Machine-learning estimates, not calculations

Compound & Method & Remark & Work of separation [J/m²] \\
\hline
TaSe$_{3}$ (10$\bar{1}$) [P2$_{1}$/m] grown on Pt (111) [Fm$\bar{3}$m] & estimated r²SCAN+rVV10 & - & 1 \\
HoTe (100) [Fm$\bar{3}$m] grown on La$_{2}$O$_{2}$S (01$\bar{1}$1) [P$\bar{3}$m1] & estimated r²SCAN+rVV10 & this method failed a lab check: work of separation & 0.8 \\
HgIn (01$\bar{1}$2) [R$\bar{3}$m] grown on HfIr$_{3}$ (111) [Pm$\bar{3}$m] & estimated r²SCAN+rVV10 & - & 2.8 \\
NbPd$_{3}$ (112) [I4/mmm] grown on YCu$_{5}$ (10$\bar{1}$0) [P6/mmm] & estimated r²SCAN+rVV10 & - & 3.3 \\